Estimates for ideal, clean interfaces

At the surrogate r2SCAN+rVV10 level, cubic VN(100) deposited on rhombohedral Pt2Te3(0001) shows a separation work of 0.72 J/m².
At the surrogate r2SCAN+rVV10 level, hexagonal Ti2AlC(0001) deposited on hexagonal TaB2(10-11) shows a separation work of 4.62 J/m².
At the surrogate r2SCAN+rVV10 level, Cmce CoGe2(110) on Cmc21 BaZnF4(010) (remark: this method failed a lab check: work of separation) shows a separation work of 0.55 J/m².
At the surrogate r2SCAN+rVV10 level, orthorhombic V2MoO8(010) deposited on monoclinic Bi2O3(10-1) shows a separation work of 0.42 J/m².
At the surrogate r2SCAN+rVV10 level, Fm-3m TiC(100) on P4/mmm CoPt(001) shows a separation work of 3.58 J/m².
At the surrogate r2SCAN+rVV10 level, monoclinic Ta2Te3(20-1) deposited on orthorhombic GeAsSe(001) (remark: this method failed a lab check: work of separation) shows a separation work of 0.25 J/m².
At the surrogate r2SCAN+rVV10 level, tetragonal W2B(101) deposited on face-centered cubic Al(100) shows a separation work of 4.3 J/m².
According to surrogate r2SCAN+rVV10, P6/mmm CoSn(10-10) on I-42d SiO2(101) (remark: this method failed a lab check: work of separation) has a separation work of 1.91 J/m².
At the surrogate r2SCAN+rVV10 level, cubic Ir(111) deposited on Pu2C3-type Y2C3(110) shows a separation work of 3.5 J/m².
At the surrogate r2SCAN+rVV10 level, vacancy-ordered double perovskite Cs2ZrCl6(100) deposited on cubic Lu2Ti2O7(100) shows a separation work of 0.66 J/m².
At the surrogate r2SCAN+rVV10 level, Fm-3m Au(110) on P4/mmm SrNb4O6(001) shows a separation work of 1.78 J/m².
According to surrogate r2SCAN+rVV10, cubic SrTl(110) deposited on tetragonal MoO2(101) has a separation work of 1.69 J/m².
At the surrogate r2SCAN+rVV10 level, α-Ti2Se(100) deposited on cubic Mg2Sn(110) (remark: this method failed a lab check: work of separation) shows a separation work of 1.7 J/m².
According to surrogate r2SCAN+rVV10, W(110) on a MgF2(101) (rutile type) substrate (remark: this method failed a lab check: a work of adhesion's change between two substrates) has an ideal work of separation (W_sep) of 0.78 J/m².
According to surrogate r2SCAN+rVV10, cubic LaTe(100) deposited on hexagonal MoC(10-10) has a separation work of 2.49 J/m².
According to surrogate r2SCAN+rVV10, P63mc AlN(0001)B on P-3m1 SnS2(0001) has a separation work of 1.59 J/m².
At the surrogate r2SCAN+rVV10 level, Td-TaIrTe4(001) deposited on hexagonal WS2(0001) (remark: this method failed a lab check: work of separation) shows a separation work of 0.26 J/m².
According to surrogate r2SCAN+rVV10, A15 Nb3Au(100) deposited on tetragonal TaO2(110) has a separation work of 2.59 J/m².
According to surrogate r2SCAN+rVV10, P-3m1 Sb2Te(0001) on P63/mmc Pt2B(0001) has a separation work of 1.82 J/m².
At the surrogate r2SCAN+rVV10 level, Ti(0001) on a V2O5(001) (shcherbinaite type) substrate (remark: this method failed a lab check: a work of adhesion's change between two substrates) shows an ideal work of separation (W_sep) of 4.78 J/m².
According to surrogate r2SCAN+rVV10, Fm-3m Pt(110) on P63/mmc V2GaC(0001) has a separation work of 5.95 J/m².
According to surrogate r2SCAN+rVV10, trigonal Ge2Sb2Te5(0001) deposited on cubic ZnS(110) has a separation work of 0.27 J/m².
According to surrogate r2SCAN+rVV10, cubic TiN(100) deposited on rhombohedral Ca2AsI(10-14) (remark: this method failed a lab check: work of separation) has a separation work of 0.65 J/m².
According to surrogate r2SCAN+rVV10, α-Ga(001) deposited on hexagonal WSe2(0001) (remark: this method failed a lab check: work of separation) has a separation work of 0.44 J/m².